In place of calculations or measurements, all entries below give a machine-learned model's estimate of what the named method would yield. Some random noise has been added.

The complex binding energy for neutral pair from neutral constituents (positive = bound) that estimated DFT-HSE06 assigns to a nearest-neighbor Cr_Cd–Li_Cd pair in CdTe is 1.9 eV.
Based on estimated DFT-r2SCAN, the relaxed work of adhesion for a film of Ir(111) on TaN(001) (rock salt type) with 6.2 Ti atoms per square nanometre at the interface (remark: not checked against measurements) is estimated at 2.39 J/m².
Evaluating the work of separation (relaxed separated slabs minus the joined interface, per unit area, with the impurity on its preferred side) for δ-MoN-type MoN(10-11) coated with Rh(111), with 2.3e14 atoms/cm² of C at the boundary (remark: this method has passed no lab check, and failed one on pairs that react) with estimated r2SCAN+rVV10 gives 3.63 J/m².
Evaluating the binding energy (positive if they attract) (between neutral defects) for the antimony–aluminum complex (Sb_{Te}–Alᵢ) in ZnTe (No. 216) with estimated DFT-HSE06 gives 2.31 eV.
Estimated complex binding energy for neutral defects (energy cost of separating the pair) for the S–H complex (S_O–H_O) in quartz (SiO2) (P3221, trigonal) (estimated DFT-HSE06): 0.02 eV.
For a sulfur-for-arsenic substitution paired with the boron vacancy in cubic boron arsenide (No. 216), the binding energy of the complex (positive means attraction) for neutral pair from neutral constituents at the estimated DFT-HSE06 level of theory is about 2.0 eV.
Within estimated DFT-r2SCAN, the interface segregation energy for interstitial Zr at the interface of Yb (fcc) on Ge(111) (remark: an idealized interface) comes to about -1.2 eV.
The estimated DFT-HSE06 data give the Eb for neutral defects (isolated defects minus complex) for B at an interstitial site complexed with a Co-for-Ge substitution (B_i–Co_Ge) in zinc-blende Si0.5Ge0.5 (F-43m, No. 216, long-range-ordered alloy) as 2.98 eV.
The E<sub>bind</sub> (energy cost of separating the pair) for neutral pair from neutral constituents obtained with estimated DFT-HSE06 for Ge on Si's site next to W on Si's site in diamond cubic Si (Fd-3m) is -0.3 eV.
Question: For the Mg-Zr pair (MgGe–ZrGe) in α-germanium, what is the Eb (energy cost of separating the pair) for neutral pair from neutral constituents in estimated DFT-HSE06? Answer: 1.6 eV.
When a single N atom replacing Si located at the Si(110)/Nb boundary (remark: an idealized interface) is treated with estimated DFT-r2SCAN, the dopant segregation energy is -2.8 eV.
With estimated DFT-r2SCAN, the best-site segregation energy for interstitial Cr in the interfacial region of HfGe2/Si(110) (remark: an idealized interface) is -1.9 eV.
Entry for the W(110)/Fe2P-type Pd2Si(10-11) interface with 11.7 H atoms per square nanometre (remark: this method has passed no lab check, and failed one on pairs that react): estimated r2SCAN+rVV10 work of separation (relaxed, with the impurity staying on whichever surface gives the lower energy) = about 1.8 J/m².
In estimated DFT-HSE06, the E_bind (isolated defects minus complex) for neutral pair from neutral constituents associated with the Cu_Ge–F_i complex in diamond-cubic germanium is 1.07 eV.
The estimated DFT-HSE06 data give the Eb (isolated defects minus complex) for neutral pair from neutral constituents for a complex of oxygen-site chlorine and oxygen-site antimony in monoclinic O2Zr (P2_1/c, No. 14) as 2.2 eV.
Modelling one Au atom in an interstitial position placed at the YGe-on-SiGe(110) interface (remark: an idealized interface) with estimated DFT-r2SCAN, one finds that the interfacial dopant segregation energy is about -2.08 eV.
The estimated DFT-HSE06 number for the binding energy (positive if they attract) (between neutral defects) of the Ba_Al–Pd_Al center in θ-alumina (C2/m) is 0.40 eV.
